Output of a DFT surrogate for materials that may not exist:

formula; symmetry; method; result
Rb2PbMgF6; Fm-3m; ML-r²SCAN; shear modulus 28.8 GPa
RuAl(110) in contact with La2SiO5(−101) (X1 oxyorthosilicate type); -; ML-r2SCAN+rVV10 with HSE06 band edges; electron barrier 2.70 eV
Cs3MnF5; Ibam; ML-r²SCAN; estimated band gap 3.02 eV
HfGa8Pt7O28; P1; ML-r²SCAN; electronic permittivity by r2SCAN 5.40